The numbers that follow are not calculations or measurements: all are machine-learned estimates of what the specified method would give. Some random noise has been added.

Density functional theory with estimated HSE06 puts the defect-defect binding energy for the first-neighbour pair formed by the V_Ga defect and the Ru-on-Ga substitution in GaN (remark: all defects neutral) at about 1.7 eV.
According to estimated HSE06, the defect-defect binding energy for a pair of adjacent defects in C (Fd-3m) comprising substitutional Br and a single vacancy (remark: all defects neutral) equals about 12.1 eV.
The binding energy (neutral pair relative to its separate neutral parts, positive if bound) that estimated HSE06 assigns to the Fe adatom adjacent to the N adatom in monolayer WS2 is 3.39 eV.
Next is the Sc adatom paired with an extra Zn atom on the monolayer at nearest-neighbour distance in monolayer WS2, where estimated HSE06 puts the complex binding energy (sum of the two neutral formation energies minus that of the neutral pair) at 1.9 eV.
Density functional theory with estimated HSE06 puts the binding energy (separated minus paired, all defects neutral) for monoclinic HfO2 containing the Mo_i defect and substitutional vanadium on the Hf site as nearest neighbours at 2.5 eV.
We consider a pair of adjacent defects in BeO (P63mc) comprising As at a site normally held by O and Bi substituting for Be, for which the estimated HSE06 pair dissociation energy (energy needed to split the neutral pair into isolated neutral defects) is about 5.16 eV.
Going by estimated HSE06, the neutral-pair binding energy (positive when the pair is more stable than its separate neutral parts) for the first-neighbour pair formed by an extra Zr atom between lattice sites and the B_i defect in SiO2 should be 2.3 eV.
Question: For rutile TiO2 containing vanadium at an interstitial site and the F_i defect as nearest neighbours (remark: all defects neutral), what is the defect-pair binding energy in estimated HSE06? Answer: 3.8 eV.
The table lists the estimated HSE06 binding energy (separated minus paired, all defects neutral) for fluorite CeO2 containing an interstitial Ag atom and an interstitial N atom as nearest neighbours as 2.31 eV.
In the estimated HSE06 description of the nearest-neighbour pair of Cl on the O sublattice and Fe at an interstitial site in rhombohedral LaAlO3, the complex binding energy (sum of the two neutral formation energies minus that of the neutral pair) is 0.39 eV.
At the estimated HSE06 level, the defect-defect binding energy for 3C-SiC containing the Ag_Si substitutional defect and one H atom in place of a host C atom as nearest neighbours (remark: all defects neutral) is about 2.9 eV.
In estimated HSE06, the neutral-pair binding energy associated with monolayer WS2 with substitutional Al on the W site sitting right next to the C adatom is 2.0 eV.
